Task: estimate the ML-HSE06 result for CaBi7Ti6O24 [P1].
Answer: estimated VBM–CBM gap 0.93 eV

Task: estimate the ML-r²SCAN result for Cu4CdO5(100) surface [C2/m].
Answer: ionization potential (IP) 4.80 eV

Task: estimate the ML model of a dielectric-dependent hybrid with spin–orbit coupling result for a BaTiO3/Ba0.5Pb0.5TiO3 heterostructure on a (001) KTaO3 substrate (remark: this method failed a lab check).
Answer: valence band offset of BaTiO3 with respect to Ba0.5Pb0.5TiO3 -0.59 eV

Q: What does ML-HSE06 with spin–orbit coupling give for an In0.5625Al0.1875Ga0.25As/In0.8125Ga0.1875P heterostructure on a (110) InP substrate (remark: this method failed a lab check)?
A: The conduction band offset of In0.8125Ga0.1875P with respect to In0.5625Al0.1875Ga0.25As is 0.09 eV.

Task: estimate the ML-r2SCAN+rVV10 result for K5Rb5Na2Br12 [C2/m].
Answer: formation energy per atom -1.94 eV atom⁻¹

Q: What does ML-r2SCAN+rVV10 give for amorphous In47Zn28Se15Zr10 oxide (remark: a learned potential made the glass)?
A: The tensile modulus is 97 GPa.

Q: What does ML-r²SCAN give for Sr2Ga2SiO7 [P2_1]?
A: The total (electronic + ionic) dielectric constant is 8.8.

Task: estimate the ML-r²SCAN result for NaMgPO4 [Cmcm].
Answer: shear modulus μ 60 GPa

Q: What does ML-r²SCAN give for the (101) surface of Cs2Zn3 [I4/mmm]?
A: The surface formation energy is 0.22 J m-2.

Q: What does ML-r²SCAN give for BaTeO2(SO4) [P2_12_12_1]?
A: The total (electronic + ionic) dielectric constant is 12.2.

Task: estimate the ML-r2SCAN+rVV10 with HSE06 band edges result for Nb2O5(111) covered by La(111).
Answer: Schottky barrier Φn 0.29 eV

Task: estimate the ML-r²SCAN result for NiAl2SeS3 [P1] (remark: without LO-TO splitting).
Answer: highest Γ-point phonon frequency 455 cm^-1

Task: estimate the ML-r²SCAN result for Sc5AuIr4 [P4/mmm].
Answer: plasma frequency ωp 4.01 eV

Q: What does ML-r2SCAN+rVV10 with HSE06 band edges give for WO3(−101) covered by Pt3Sn(111)?
A: The Schottky barrier Φn is 0.09 eV.

Q: What does ML-r²SCAN give for Sc4MoN5 [I4/m]?
A: The estimated VBM–CBM gap is 0.00 eV.

Task: estimate the ML model of the study of a defect (r2SCAN, against HSE06's band edges) result for K_Ra in RaNaSF [Pccm] (remark: further charges may be stable).
Answer: defect formation energy E_f (EF at midgap, most favorable chemical potentials) -0.33 eV

Task: estimate the ML-DD-r2SCANH with spin-orbit coupling result for Rb2Ba2UO6 [C2/m].
Answer: estimated VBM–CBM gap 5.52 eV

Q: What does ML-r²SCAN give for MnNiRuGa [Pm]?
A: The plasma frequency ωp is 2.99 eV.

Q: What does ML-r²SCAN give for Ir11Ge6 [Imm2]?
A: The bulk modulus K is 246 GPa.

Task: estimate the ML-r2SCAN+rVV10 result for C4H11N9O8 [P-1].
Answer: hole effective mass mh* 11.4 m0

Task: estimate the ML model of a learned potential result for a-As42S7Te51.
Answer: dens. 5.19 g/cc

Q: What does ML-r²SCAN give for aluminum dissolved at low concentration in Ag [P6_3/mmc]?
A: The ΔH_sol (elemental solute reference) is -0.16 eV.

Q: What does ML-r2SCAN+rVV10 with HSE06 band edges give for a LiF(100)/InGaAs2(100) [zincblende (110)] stack?
A: The valence band offset of LiF with respect to InGaAs2 is -5.33 eV.

Task: estimate the ML-r2SCAN+U result for HfPtO4 [Pmma].
Answer: formation energy per atom -2.23 eV atom⁻¹

Task: estimate the ML-r2SCAN+rVV10 with HSE06 band edges result for a SiB3(010)/Ag2BaSnSe4(001) stack.
Answer: valence band offset of SiB3 with respect to Ag2BaSnSe4 -1.20 eV

Q: What does ML-r2SCAN+rVV10 give for RbF(100)/Ge(111) (remark: this method failed a lab check)?
A: The interfacial work of separation is 0.34 J m-2.

Task: estimate the ML-r2SCAN+rVV10 result for Ga(111)/CoAl(111) (remark: this method failed a lab check).
Answer: interfacial work of separation 4.04 J m-2

Q: What does an ML model of a dielectric-dependent hybrid with spin–orbit coupling give for Sr0.5Pb0.5TiO3/CaSnO3 on BaSnO3(001) (remark: this method failed a lab check)?
A: The conduction band offset of CaSnO3 with respect to Sr0.5Pb0.5TiO3 is 0.12 eV.

Q: What does ML-HSE06 on a learned potential's paths give for H vacancy hopping in Pr(HBr)(BiBr4)2Br [P2_1/m] (ion charge: 1, path: the easiest)?
A: The migration energy ΔEm is 0.89 eV.

Q: What does an ML model of a dielectric-dependent hybrid with spin–orbit coupling give for a Ba0.5Ca0.5Hf0.25Sn0.75O3/SrZr0.25Ti0.75O3 heterostructure on a (001) LSAT substrate (remark: this method failed a lab check)?
A: The conduction band offset of SrZr0.25Ti0.75O3 with respect to Ba0.5Ca0.5Hf0.25Sn0.75O3 is -1.15 eV.

Q: What does ML-HSE06 with spin–orbit coupling give for an InAs/Al0.25Ga0.75Sb heterostructure on a (110) InAs substrate (remark: this method failed a lab check)?
A: The valence band offset of InAs with respect to Al0.25Ga0.75Sb is -0.54 eV.

Q: What does ML-PBEsol give for Be5Nb6Cu4 [Pma2]?
A: The formation energy per atom is -0.09 eV atom⁻¹.